hexagonal Ta in P6_3/mmc, single scandium impurity atom; ML-r2SCAN meta-GGA; solution energy relative to the elemental solute 0.56 eV
W in Pm-3n, dilute Mn solute; ML-r2SCAN meta-GGA; solution energy relative to the elemental solute 0.48 eV
Pt in Im-3m, dilute Ge solute; ML-r2SCAN meta-GGA; solution energy relative to the elemental solute -0.71 eV
fcc Au, single silicon impurity atom; ML-r2SCAN meta-GGA; solution energy relative to the elemental solute 0.98 eV
hexagonal Re in P6_3/mmc, single iridium impurity atom; ML-r2SCAN meta-GGA; solution energy relative to the elemental solute -0.68 eV
hexagonal C in P6_3/mmc, single gallium impurity atom; ML-r2SCAN+rVV10; solution energy relative to the elemental solute 6.91 eV